Machine-learning estimates (not simulated directly):

We ran ML-HSE06 + SOC on an In₀.₃₇₅Ga₀.₆₂₅As/In₀.₄₃₇₅Al₀.₅₆₂₅As₀.₅P₀.₅ heterostructure, pseudomorphic on InP(001) (remark: this method failed a lab check) and found that its valence-band edge of In₀.₃₇₅Ga₀.₆₂₅As above that of In₀.₄₃₇₅Al₀.₅₆₂₅As₀.₅P₀.₅ is 0.45 eV.